Machine-learning estimates, not calculations

We ran ML-predicted r2SCAN+rVV10 on the HoTl (110) (Pm3̄m)/Mo₃Te₄ (101̄1) (R3̄) interface and found that its work of separation is 1.56 J/m². When F-43m InSb(110) on P-3m1 ZrSe2(0001) is calculated with ML-predicted r2SCAN+rVV10, the work of separation is 0.23 J/m². When the HfSi₂ (010) (Cmcm)/LaNi₂ (111) (Fd3̄m) interface is calculated with ML-predicted r2SCAN+rVV10, the work of separation is 3.19 J/m². When the ThP (100) (Fm3̄m)/ErMg (100) (Pm3̄m) interface is calculated with ML-predicted r2SCAN+rVV10, the work of separation is 1.9 J/m². We ran ML-predicted r2SCAN+rVV10 on the Mo (111) (Im3̄m)/CuAl (001) (C2/m) interface and found that its work of separation is 4.02 J/m². We ran ML-predicted r2SCAN+rVV10 on the ZnS (100) (F4̄3m)/PbI₂ (0001) (P6₃mc) [4H polytype] interface and found that its work of separation is 0.25 J/m². When the Ta₂GaC (0001) (P6₃/mmc)/GdTaO₄ (001) (P2/c) interface is calculated with ML-predicted r2SCAN+rVV10 (remark: this method failed a lab check: work of separation), the work of separation is 2.1 J/m². We ran ML-predicted r2SCAN+rVV10 on the CuSe₂ (010) (Pnnm)/NaBr (110) (Fm3̄m) interface (remark: this method failed a lab check: work of separation) and found that its work of separation is 0.23 J/m². When Fd-3m LaRh2(110) on Fm-3m PtIn2(110) is calculated with ML-predicted r2SCAN+rVV10, the work of separation is 2.49 J/m². When the Tc (101̄0) (P6₃/mmc)/W₂C (010) (Pbcn) interface is calculated with ML-predicted r2SCAN+rVV10, the work of separation is 5.45 J/m². We ran ML-predicted r2SCAN+rVV10 on the BaHCl (001) (P4/nmm)/LiBr (100) (Fm3̄m) interface and found that its work of separation is 0.22 J/m². We ran ML-predicted r2SCAN+rVV10 on I4/mmm In(101) on R-3m AgScO2(0001) (remark: this method failed a lab check: work of separation) and found that its work of separation is 2.31 J/m². We ran ML-predicted r2SCAN+rVV10 on the VP (101̄0) (P6₃/mmc)/BaAgP (101̄0) (P6₃/mmc) interface (remark: this method failed a lab check: work of separation) and found that its work of separation is 1.24 J/m². When the HfRu (110) (Pm3̄m)/FeBO₃ (0001) (R3̄c) interface is calculated with ML-predicted r2SCAN+rVV10 (remark: this method failed a lab check: work of separation), the work of separation is 2.71 J/m². We ran ML-predicted r2SCAN+rVV10 on the Ta₂B (101) (I4/mcm)/Fe (110) (Im3̄m) interface and found that its work of separation is 4.57 J/m². We ran ML-predicted r2SCAN+rVV10 on the V₂C (110) (Pbcn)/C (110) (Fd3̄m) interface (remark: this method failed a lab check: work of separation) and found that its work of separation is 6 J/m². We ran ML-predicted r2SCAN+rVV10 on the PdCu₃ (100) (Pm3̄m)/TiGa₃ (001) (I4/mmm) interface and found that its work of separation is 3.98 J/m². We ran ML-predicted r2SCAN+rVV10 on Fm-3m Pb(100) on C2/m NbAs2(001) and found that its work of separation is 1.47 J/m². When Fd-3m LaRh2(111) on I4/mmm Ca4Sb2O(001) is calculated with ML-predicted r2SCAN+rVV10 (remark: this method failed a lab check: work of separation), the work of separation is 1.53 J/m². We ran ML-predicted r2SCAN+rVV10 on the Ti₂Se (100) (Pnnm)/CaAg (010) (Cmcm) interface and found that its work of separation is 1.54 J/m². We ran ML-predicted r2SCAN+rVV10 on Y (0001) on a tungsten carbide-type TaN (101̄0) substrate (remark: this method has passed no lab check, and failed one on pairs that react) and found that its work of separation is 3.18 J/m². We ran ML-predicted r2SCAN+rVV10 on the LaTe (100) (Fm3̄m)/HfS₂ (0001) (P3̄m1) interface (remark: this method failed a lab check: work of separation) and found that its work of separation is 1.16 J/m². When the IrO₂ (100) (P4₂/mnm)/LaGaO₃ (100) (Pnma) interface is calculated with ML-predicted r2SCAN+rVV10 (remark: this method failed a lab check: work of separation), the work of separation is 3.22 J/m². When P42/mnm Bi2MgO6(100) on P63mc CdS(10-10) is calculated with ML-predicted r2SCAN+rVV10, the work of separation is 1.19 J/m².